Surrogate-model predictions

compound, symmetry, system, theory, remark, result
w-AlN, -, first-neighbour pair formed by substitutional Zn on the Al site and one Y atom in place of a host Al atom, ML-estimated HSE06, shallow levels aren't counted, 0/-1 level relative to the VBM 1.02 eV
3C-SiC, -, Nb_C-F_i pair, ML-estimated HSE06, shallow levels aren't counted, transition level above valence band (+1/0) 0.82 eV
hexagonal La2O3, -, single N interstitial as a nearest neighbour of Ca at a site normally held by La, surrogate HSE06, shallow levels aren't counted, thermodynamic +3/+2 level above the valence band 0.76 eV
c-silicon, -, interstitial Co atom complexed with an interstitial vanadium atom, estimated HSE06, shallow levels aren't counted, transition level ε(+1/+2) measured from the VBM 0.45 eV
wurtzite GaN, -, Sc occupying one Ga site and Ti substituting for Ga side by side, ML-HSE06, shallow levels aren't counted, transition level above valence band (+1/0) 2.85 eV
alpha-Al2O3, -, complex of substitutional Be on the Al sublattice and a V_Al vacancy, ML-predicted HSE06, -, binding energy (positive if they attract) (Be_Al(0) + v_Al(+1) → Be_Al–v_Al(+1)) 1.05 eV
"crystalline InGaZnO4, with Ga and Zn ordered in rows", -, nearest-neighbour pair of the Ti_Zn substitutional defect and the S_O substitutional defect, ML-predicted HSE06, -, binding energy (positive if they attract) (between neutral defects) -0.21 eV
monoclinic ZrO2, P21/c, Ag at a site normally held by Zr adjacent to Hf substituting for Zr, ML-HSE06, -, binding energy for Ag_Zr(0) + Hf_Zr(0) → Ag_Zr–Hf_Zr(0) 0.02 eV
baddeleyite-type HfO2, -, one Cu atom in an interstitial position with a vacancy left by a missing Hf atom as its nearest neighbour, estimated HSE06, shallow levels aren't counted, +2/+1 ionization level above the VBM 0.94 eV
HfZrO4, Pc, "As on O's site next to N on O's site, an ordered alloy", surrogate HSE06, -, binding energy (positive if they attract) (As_O(-1) + N_O(-1) → As_O–N_O(-2)) -0.06 eV
α-quartz SiO2, P3221, Sr_Si-Li_i complex, estimated HSE06, shallow levels aren't counted, transition level for +2/+1 relative to the VBM 0.39 eV
β-Si3N4, -, 1NN complex of substitutional B on the Si site with the In-on-Si substitution, ML-predicted HSE06, shallow levels aren't counted, "-1/-2 level, VBM-referenced 1.71 eV"